Machine-learning estimates, not calculations

surrogate hybrid DFT (HSE06) gives Be on Si's site next to F on Si's site in 3C-SiC (F-43m) (remark: shallow levels aren't counted) an ε(1+/0) − E_v of 1.14 eV.